Compound, Space group, Method, Result
Ta3TiSc12, P4/mmm, ML-r²SCAN, magnetic moment per atom 0.00 Bohr magnetons per atom
Mo14ZnIn, Cmmm, ML-r²SCAN, imaginary part of the interband dielectric function at 3 eV 26